A fitted model's guesses for real and hypothetical materials (not simulated directly)

According to ML-HSE06, AlNa$_{2}$O$_{4}$Sc (P-3m1) has an optical dielectric constant of 3.11.
At the ML-r²SCAN level, the (10-11) surface of CoGaMo2 (P63/mmc) shows a work function Φ of 4.45 eV.
According to ML-r²SCAN, PbBiO2Cl (Cmcm) has a CBM effective mass of 0.38 m₀.
According to ML-r²SCAN+rVV10, a tetragonal Zr$_{3}$GeO$_{8}$(001)/rhombohedral Y$_{6}$WO$_{12}$(10-11) junction (remark: this method failed a lab check) has a work of separation of 2.09 J m-2.
At the ML-r²SCAN+rVV10 level, the (10-10) facet of O$_{2}$TeY$_{2}$ (P6$_{3}$/mmc) shows a specific surface energy of 0.87 J m-2.
At the ML-r²SCAN level, Zn3Sn2Rh10W5 (P-6m2) shows a plasma energy ħω_p of 3.92 eV.
According to ML-r²SCAN, the (100) facet of GeHf$_{3}$Si$_{5}$ (F222) has a specific surface energy of 1.82 J m-2.
At the ML-r²SCAN level, Al3Ir on amorphous HfSiO4 (remark: a learned potential made the glass; this method failed a lab check) shows an effective metal work function of 3.97 eV.
At the ML-r²SCAN+rVV10 level, amorphous Ta86Si14 oxide (remark: a learned potential made the glass) shows an elastic modulus of 87 GPa.
According to ML-r²SCAN, F$_{5}$LiOTe (P1) has a formation enthalpy of -2.19 eV/atom.
According to ML-r²SCAN+rVV10, non-crystalline Sn$_{23.3}$In$_{8.8}$Ga$_{3.2}$O$_{64.7}$ (remark: a learned potential made the glass) has a mass density (ρ) of 6.58 g/cm³.
At the ML-HSE06 level, an I substitutional on Te in Nb$_{3}$Sb$_{2}$Te$_{5}$ (I-43m) (remark: further charges may be stable) shows a (+/0) charge transition level above the VBM of 1.24 eV.